Estimated by a model fitted to DFT

Formula; Method; Remark; Work of separation [J/m²]
Fm-3m Ni(111) on F-43m BN(110); ML-r2SCAN+rVV10; this method failed a lab check: work of separation; 2
Cmcm ZrSi(001) covered by Pm-3m YAg(111); ML-r2SCAN+rVV10; -; 2.2
Os(0001)/Al-terminated Ti3AlC2(0001) interface; ML-r2SCAN+rVV10; this method has passed no lab check, and failed one on pairs that react; 4.4
R-3m RbLuO2(10-14) covered by Pnma YF3(101); ML-r2SCAN+rVV10; -; 0.8
Cmcm BaPdS2(110) covered by P63/mmc Cd(0001); ML-r2SCAN+rVV10; this method failed a lab check: work of separation; 0.6
Fm-3m PbTe(110) covered by Fm-3m TaN(100); ML-r2SCAN+rVV10; this method failed a lab check: work of separation; 1.1
Os(0001) on Ni2B(112) (CuAl2 structure); ML-r2SCAN+rVV10; this method has passed no lab check, and failed one on pairs that react; 4.8
Pa-3 PdAs2(110) on Pnma SrZrO3(010); ML-r2SCAN+rVV10; this method failed a lab check: work of separation; 0.7
P63/mmc CuS(0001) on C2/m TaSb2(10-1); ML-r2SCAN+rVV10; -; 1.1
Cmcm MgTi2O5(001) covered by C2/c Ta6S(001); ML-r2SCAN+rVV10; this method failed a lab check: work of separation; 3.1
Cmcm ZrSi2(010) covered by Pm-3m MgAu(100); ML-r2SCAN+rVV10; -; 2.4
Pnma Nb2C(100) on I-42d AgInTe2(110); ML-r2SCAN+rVV10; this method failed a lab check: work of separation; 2.1
Pmc21 AlGaN2(010) [wurtzite (10-10)] covered by R-3m Sr3P2O8(01-15); ML-r2SCAN+rVV10; -; 1.1
R-3 ScCl3(0001) covered by Pm-3m TmIn3(111); ML-r2SCAN+rVV10; this method failed a lab check: work of separation; 0.4
P63mc GaN(11-20) covered by Pnma CaSnO3(100); ML-r2SCAN+rVV10; -; 1.7
P213 OsSi(100) covered by Pbam Ti9Se2(010); ML-r2SCAN+rVV10; this method failed a lab check: work of separation; 3.6
Fm-3m Cu(111) on P63/mmc Ti(10-10); ML-r2SCAN+rVV10; -; 3.8
Fm-3m ZrO2(111) covered by R-3m As(0001); ML-r2SCAN+rVV10; this method failed a lab check: work of separation; 0.5
R-3m RbLaO2(10-14) covered by Im-3m Na(100); ML-r2SCAN+rVV10; this method failed a lab check: work of separation; 0.3
P63/mmc MoS2(0001) covered by Fm-3m Na2O(110); ML-r2SCAN+rVV10; -; 0.4
Im-3m Li(110) on Pm-3m SrTl(110); ML-r2SCAN+rVV10; -; 1.1
P63/mmc PdTe(10-10) covered by Cmcm ZrGe2(021); ML-r2SCAN+rVV10; -; 1.3
Pm-3m TiRe(110) covered by Fm-3m Au(100); ML-r2SCAN+rVV10; -; 4.1
Fd-3m ZrMo2(110) covered by I4/mcm Cr5B3(101); ML-r2SCAN+rVV10; -; 5.3
Pm-3n V3Sb(100) covered by Fm-3m ScSe(100); ML-r2SCAN+rVV10; -; 1.8
R-3c ScBO3(10-14) on I-42m Ag2BaGeS4(001); ML-r2SCAN+rVV10; -; 0.4
I4/mmm CaO2(001) covered by P4/nmm PrOCl(001); ML-r2SCAN+rVV10; -; 0.3
Sn(100)/CaTiO3(001) interface; ML-r2SCAN+rVV10; this method failed a lab check: a work of adhesion's change between two substrates; 0.5
R-3m KBiS2(11-20) covered by P6/mmm NdGa2(0001); ML-r2SCAN+rVV10; this method failed a lab check: work of separation; 1.9
Fm-3m ErSb(100) covered by P-62m TaN(11-20); ML-r2SCAN+rVV10; -; 1.3
I4/mcm Zr2Ni(110) covered by Fm-3m Au(110); ML-r2SCAN+rVV10; -; 3.9
I41md NbP(001) on Cmcm TiSi2(010); ML-r2SCAN+rVV10; -; 4.1